## C10H10O2Se2 (C2/c, #15)
ML-r2SCAN+rVV10 results
elastic constant (C33): 21 GPa